Surrogate-model predictions

When the Ac(110) (Fm-3m)/TaSi2(10-10) (P6_422) interface is calculated with surrogate r²SCAN+rVV10, the work of separation W_sep is 2.54 J/m2.
We ran surrogate r²SCAN+rVV10 on the FeAl6(001) (Cmcm)/AgCu2PS4(010) (Pmn2_1) interface (remark: this method failed a lab check: work of separation) and found that its work of separation W_sep is 1.5 J/m2.
When the ZrSi2(021) (Cmcm)/Ru(10-11) (P6_3/mmc) interface is calculated with surrogate r²SCAN+rVV10, the work of separation W_sep is 4.84 J/m2.
We ran surrogate r²SCAN+rVV10 on P6/mmm YSi2(10-11) on Pm-3m Ti3InN(100) and found that its work of separation W_sep is 2.48 J/m2.
We ran surrogate r²SCAN+rVV10 on the LaRu2(111) (Fd-3m)/Pd(111) (Fm-3m) interface and found that its work of separation W_sep is 3.6 J/m2.
We ran surrogate r²SCAN+rVV10 on the Au(111)/LaScO3(100) interface (remark: this method failed a lab check: a work of adhesion's change between two substrates) and found that its work of separation W_sep is 0.93 J/m2.
We ran surrogate r²SCAN+rVV10 on the Cu3Al(001) (Pmmn)/ScPd3(110) (Pm-3m) interface and found that its work of separation W_sep is 3.34 J/m2.
When the MgCu2(111) (Fd-3m)/B13C2(0001) (R-3m) interface is calculated with surrogate r²SCAN+rVV10, the work of separation W_sep is 3.32 J/m2.
When the V3Ge(100) (Pm-3n)/SnO2(110) (P4_2/mnm) interface is calculated with surrogate r²SCAN+rVV10 (remark: this method failed a lab check: work of separation), the work of separation W_sep is 2.89 J/m2.
When the CuS(0001) (P6_3/mmc)/Hf2S(0001) (P6_3/mmc) interface is calculated with surrogate r²SCAN+rVV10, the work of separation W_sep is 5.17 J/m2.
When the Co2Si(001) (Pnma)/WB2(10-12) (P6_3/mmc) interface is calculated with surrogate r²SCAN+rVV10, the work of separation W_sep is 3.85 J/m2.
We ran surrogate r²SCAN+rVV10 on the ScS(100) (Fm-3m)/Ni3B(011) (Pnma) interface and found that its work of separation W_sep is 2.51 J/m2.
We ran surrogate r²SCAN+rVV10 on Pnma SrRuO3(100) on Cmcm YGe(001) and found that its work of separation W_sep is 2.31 J/m2.
When the Ca(100) (Fm-3m)/TaS2(0001) (P6_3/mmc) interface is calculated with surrogate r²SCAN+rVV10, the work of separation W_sep is 2.54 J/m2.
We ran surrogate r²SCAN+rVV10 on Na(110) on LiNbO3(11−20) (lithium niobate structure) (remark: this method failed a lab check: a work of adhesion's change between two substrates) and found that its work of separation W_sep is 0.99 J/m2.
When Fd-3m TiW(111) [bcc (111)] on P-31c Ti6O(0001) is calculated with surrogate r²SCAN+rVV10, the work of separation W_sep is 4.7 J/m2.
We ran surrogate r²SCAN+rVV10 on the Rh(111)/TaC(001) interface (remark: this method has passed no lab check, and failed one on pairs that react) and found that its work of separation W_sep is 3.9 J/m2.
When P63/mmc Ta4AlC3(0001) on Pm-3n V3Ge(110) is calculated with surrogate r²SCAN+rVV10, the work of separation W_sep is 4.67 J/m2.
When the CuInS2(110) (I-42d)/Sr2B2O5(001) (P2_1/c) interface is calculated with surrogate r²SCAN+rVV10, the work of separation W_sep is 1 J/m2.
When Im-3m Fe(100) on P42/mnm RuO2(110) is calculated with surrogate r²SCAN+rVV10, the work of separation W_sep is 3.16 J/m2.
When the CrO2(110) (P4_2/mnm)/SiC(110) (F-43m) interface is calculated with surrogate r²SCAN+rVV10 (remark: this method failed a lab check: work of separation), the work of separation W_sep is 2.65 J/m2.
When the TiSi(001) (Pnma)/VTc(111) (Pm-3m) interface is calculated with surrogate r²SCAN+rVV10, the work of separation W_sep is 4.08 J/m2.
We ran surrogate r²SCAN+rVV10 on the CuAl(11-2) (C2/m)/ScSb(100) (Fm-3m) interface and found that its work of separation W_sep is 1.47 J/m2.
We ran surrogate r²SCAN+rVV10 on the SrPd5(0001) (P6/mmm)/La10Si8O3(10-10) (P6/mmm) interface and found that its work of separation W_sep is 3.72 J/m2.